Surrogate-model predictions for possibly hypothetical materials (not simulated directly):

Task: estimate the ML-DD-r²SCANH with spin-orbit coupling result for Y2Mg4SnO4S5 (P-4m2).
Answer: estimated band gap 3.68 eV

Task: estimate the ML-r²SCAN+U result for Co2Ga2KCsF12 (C2/m).
Answer: enthalpy of formation -2.84 eV per atom

Q: What does ML-DFT-HSE06 give for Mn2FeMoO6 (P1)?
A: The high-frequency dielectric constant is 6.52.

Task: estimate the ML-r²SCAN+rVV10 result for WP2S7 (R-3c).
Answer: enthalpy of formation -0.32 eV per atom

Q: What does ML-r²SCAN with HSE06's shift give for amorphous Ta47Mg31Hf15Zr7 oxide (remark: a learned potential made the glass; this method failed a lab check)?
A: The estimated optical gap E_opt from Tauc extrapolation is 4.92 eV.

Q: What does ML-DFT-r2SCAN give for a crystalline Mo3HfN4 gate electrode on a-ZrO2 (remark: a learned potential made the glass)?
A: The unrelaxed work of separation is 2.50 J m-2.

Task: estimate the ML-DFT-r2SCAN result for amorphous Fe79P21 oxide (remark: a learned potential made the glass).
Answer: static dielectric constant 11.4

Q: What does ML-DFT-r2SCAN give for a (100)-oriented surface of W4TbNa5O16 (I41/a)?
A: The surface energy γ is 0.53 J m-2.

Q: What does an ML model of a dielectric-dependent hybrid + spin-orbit coupling give for the interface of β-Ga2O3 with β-AlIn0.25Ga0.75O3, pseudomorphic on β-Al1.5In0.25Ga0.25O3(001) (remark: this method failed a lab check)?
A: The Ec(β-AlIn0.25Ga0.75O3) - Ec(β-Ga2O3) is 0.52 eV.

Task: estimate the ML-DFT-r2SCAN result for the Mn impurity in Rh at T = 400 K.
Answer: segregation free energy at grain boundaries (ΔF_seg) -0.14 eV

Task: estimate the ML-DFT-r2SCAN result for Pt4Ni3Si (I4/mmm).
Answer: modulus of rigidity (G) 82 GPa

Q: What does ML-r²SCAN+rVV10 give for amorphous In80Ga12Mo8 oxide (remark: a learned potential made the glass)?
A: The formation energy is -1.87 eV per atom.